Surrogate-model predictions

Compound & Functional & Work of separation [J/m²] \\
\hline
tetragonal YSi$_2$ (001)/tetragonal MoO$_2$ (001) & ML-estimated r2SCAN+rVV10 & 1.49 \\